Values estimated by a neural network for materials that may not exist:

When Zr-doped Ni at 400 K is calculated with ML-r²SCAN, the free energy of segregation to grain boundaries is -1.16 eV. When the Ba0.5Ca0.5Zr0.5Hf0.5O3/BaHf0.75Ti0.25O3 heterojunction grown on PbZr0.25Sn0.75O3(001) is calculated with an ML model of a dielectric-dependent hybrid+SOC (remark: this method failed a lab check), the electron barrier from the first layer into the second is -1.16 eV. We ran ML-r²SCAN on Zr5ZnGe2Au (space group P63/mcm, #193) and found that its estimated band gap is 0.00 eV. We ran ML-r²SCAN on the (10-14) surface of CaLaFe8Au6 (space group R-3m) and found that its surface energy is 1.29 J/m². When Pnma PtGe(001) on Cmcm CaSO4(001) is calculated with ML-r2SCAN+rVV10 with HSE06 band edges (remark: this method failed a lab check), the electron barrier is 3.96 eV. We ran an ML model of the study of adsorption in HSE06+D4 (starting from r2SCAN's structures) on Na4Mn5O12 (210) (space group C2, #5) and found that its adsorption energy of OH by HSE06+D4 is 0.59 eV. We ran ML-r2SCAN+U on Fe(SO4)(OH) (space group C2/c, #15) (at T = 300 K) and found that its isotopically pure lattice thermal conductivity is 4.0 W/(m K). We ran ML-RPBE on FeLi (0001) (space group P3m1, #156) and found that its adsorption energy of H by RPBE is -0.28 eV. We ran ML-r²SCAN on Zn2Ge2AsP3 (space group C2) and found that its static dielectric constant is 12.7. We ran ML-r2SCAN+rVV10 with HSE06 band edges on a Pnma MoO3(100)/Fd-3m MgIn2O4(110) junction and found that its valence offset (film less substrate) is -1.84 eV. When a TiGe2/α-Ga2O3(11-20) stack is calculated with ML-r²SCAN, the interface energy is -2.10 J/m². When CsKBi4Te8 (space group P-6m2, #187) is calculated with ML-r2SCAN+rVV10, the bulk modulus is 26.1 GPa. When TaSbO5 (space group P21/c, #14) is calculated with ML-HSE06, the estimated band gap is 4.33 eV. We ran ML-r2SCAN+rVV10 on melt-quenched amorphous aluminum sodium oxynitride (Al0.87Na0.13O0.561N0.539) (remark: a learned potential made the glass) and found that its Young's modulus is 172 GPa. When the AlW/amorphous HfO2 interface is calculated with ML-r²SCAN (remark: a learned potential made the glass; this method failed a lab check), the effective work function is 3.57 eV. We ran ML-r²SCAN on Ba2Ge3O8 (space group C2/m, #12) and found that its bulk modulus is 119 GPa. We ran ML-RPBE on the (100) surface of CuZnAuSiTeO2S (space group P21) and found that its adsorption energy of H by RPBE is 0.50 eV. When F replacing Se in C16H6Se8Pb2 (space group C2/m, #12) is calculated with ML-r2SCAN+rVV10 with HSE06 band edges (remark: further charges may be stable), the transition level above valence band (+1/0) is 0.91 eV. When In0.6875Al0.3125Sb/In0.5625Al0.4375Sb on In0.6875Ga0.3125Sb(001) is calculated with ML-HSE06+SOC (remark: this method failed a lab check), the electron barrier from the first layer into the second is 0.13 eV. We ran an ML model of the study of a defect (r2SCAN, against HSE06's band edges) on Al replacing Ti in BaTi5O11 (space group P21/c, #14) (remark: further charges may be stable) and found that its defect's formation energy in mid-gap, under the growth that favours it is 0.47 eV. We ran ML-r²SCAN on Zr3CrMn8 (space group P1, #1) and found that its plasma frequency is 1.31 eV. We ran ML-r2SCAN+rVV10 on melt-quenched amorphous La0.52Al0.21Zr0.16Si0.11O1.64 (remark: a learned potential made the glass) and found that its Young's modulus is 92 GPa. We ran ML-r²SCAN on BaPd4Au8 (space group Cmmm, #65) and found that its bulk modulus is 124 GPa. When amorphous Si53Ta23Al16Y8 oxide is calculated with ML-r²SCAN (remark: a learned potential made the glass), the formation energy is -3.01 eV/atom. We ran ML-r2SCAN with HSE06 band edges on an O vacancy defect in Ca5ZnO6 (space group C2/m, #12) (remark: further charges may be stable) and found that its transition level above valence band (0/-1) is 4.75 eV. We ran ML-r2SCAN+rVV10 on Cd2SnS3 (10-10) (space group P63mc, #186) (from the bulk band edges) and found that its ionization potential is 5.36 eV. When TlBi3O6 (space group Aea2, #41) is calculated with ML-PBEsol, the estimated band gap is 1.41 eV. We ran ML-r²SCAN on C40H32N2O2 (space group C2, #5) and found that its hole mass is 8.8 m_e. We ran ML-r2SCAN+rVV10 on amorphous Ga18Sn11Te71 (remark: a learned potential made the glass) and found that its formation energy is -0.13 eV/atom. When BAsOSe2 (space group C2/m, #12) is calculated with ML-HSE06, the electronic permittivity is 6.43. We ran an ML model of the study of adsorption in HSE06+D4 (starting from r2SCAN's structures) on CuGe2Ir3 (010) (space group Cc, #9) and found that its adsorption energy of O by HSE06+D4 is 0.68 eV. When Te7Pd8RhSe8O48 (space group P42nm) is calculated with ML-r²SCAN, the formation energy is -0.71 eV per atom.